ML-r2SCAN+rVV10 shifted to the HSE06 gap gives rhombohedral BeIn2Se2S2 (space group #166) an optical birefringence at 589 nm of 0.12. ML-r2SCAN+U shifted to the HSE06 gap predicts that orthorhombic BaY2SrO5 (space group #71) has an optical birefringence at 589 nm of 0.03. ML-r2SCAN shifted to the HSE06 gap predicts that monoclinic CsUNbS6 (space group #14) has an optical birefringence at 589 nm of 0.5. ML-r2SCAN+rVV10 shifted to the HSE06 gap gives triclinic Cs7TeP4PdAu (space group #1) an optical birefringence at 589 nm of 1.1. ML-r2SCAN shifted to the HSE06 gap predicts that orthorhombic Pr7Mg7Cu8AsF55 (space group #60) has an optical birefringence at 589 nm of 0.3. ML-r2SCAN+rVV10 shifted to the HSE06 gap predicts that monoclinic SbSe2 (space group #8) has an optical birefringence at 589 nm of 1.2. ML-r2SCAN shifted to the HSE06 gap gives Ba3Zn2O5 (space group P21/m) an optical birefringence at 589 nm of 0.04. ML-r2SCAN+rVV10 shifted to the HSE06 gap gives C10H6O2N2F6 (space group P-1) an optical birefringence at 589 nm of 0.5. ML-r2SCAN+rVV10 shifted to the HSE06 gap gives rhombohedral KSrTeF (space group #166) an optical birefringence at 589 nm of 0.07. ML-r2SCAN shifted to the HSE06 gap gives monoclinic Nd3UO6Cl3 (space group #6) an optical birefringence at 589 nm of 0.06. ML-r2SCAN shifted to the HSE06 gap with spin–orbit coupling gives rhombohedral KLaO2 (space group #166) an optical birefringence at 589 nm of 0.11. ML-r2SCAN shifted to the HSE06 gap predicts that monoclinic K3Mg2NbO6 (space group #12) has an optical birefringence at 589 nm of 0.06. ML-r2SCAN+rVV10 shifted to the HSE06 gap gives hexagonal LiLa3GeS7 (space group #173) an optical birefringence at 589 nm of 0.019. ML-r2SCAN+U shifted to the HSE06 gap gives triclinic Y4Ta9Mn9Bi2O42 (space group #1) an optical birefringence at 589 nm of 0.20. ML-r2SCAN+rVV10 shifted to the HSE06 gap predicts that triclinic Y4H3BrO4 (space group #2) has an optical birefringence at 589 nm of 0.06. ML-r2SCAN shifted to the HSE06 gap gives monoclinic Na3SiH7 (space group #12) an optical birefringence at 589 nm of 0.03. ML-r2SCAN+rVV10 shifted to the HSE06 gap gives monoclinic KBi2O3F (space group #11) an optical birefringence at 589 nm of 0.20. ML-r2SCAN shifted to the HSE06 gap with spin–orbit coupling gives triclinic RuSrW2F8 (space group #2) an optical birefringence at 589 nm of 0.4. ML-r2SCAN+rVV10 shifted to the HSE06 gap gives rhombohedral HgNP (space group #160) an optical birefringence at 589 nm of 0.8. ML-r2SCAN shifted to the HSE06 gap predicts that monoclinic SrNpC2SO10 (space group #4) has an optical birefringence at 589 nm of 0.08. ML-r2SCAN shifted to the HSE06 gap gives MgF2 (space group P63/mmc) an optical birefringence at 589 nm of 0.008. ML-r2SCAN shifted to the HSE06 gap predicts that trigonal Li3GdS3 (space group #162) has an optical birefringence at 589 nm of 0.05. ML-r2SCAN+rVV10 shifted to the HSE06 gap predicts that orthorhombic C8F12FeN2O4S (space group #26) has an optical birefringence at 589 nm of 0.19. ML-r2SCAN+rVV10 shifted to the HSE06 gap predicts that monoclinic (ClF2)(GaF4) (space group #14) has an optical birefringence at 589 nm of 0.23.